Approximate values from a learned model for materials that may not exist (not simulated directly).

FrHO (Amm2) / ML-r2SCAN+rVV10 / electron band mass 0.38 m_e
AgF3K2 (Pnma, No. 62) / ML-r2SCAN+rVV10 / electron band mass 0.62 m_e
Be2CdCs2Se4 (C2/m, No. 12) / ML-r2SCAN / electron band mass 0.43 m_e
RbMg9H4Br2N7 (I4mm) / ML-r2SCAN, without spin-orbit coupling, over all directions / electron band mass 0.36 m_e
NaO4TlZn3 (Cm, No. 8) / ML-r2SCAN / electron band mass 0.61 m_e
Ca6Mn3AsP2O18 (C2/c) / ML-r2SCAN+U / electron band mass 1.43 m_e
AgLaSSe (C2/m, No. 12) / ML-r2SCAN / electron band mass 0.70 m_e
In2MgSe4 (R-3m, No. 166) / ML-r2SCAN+rVV10 / electron band mass 0.141 m_e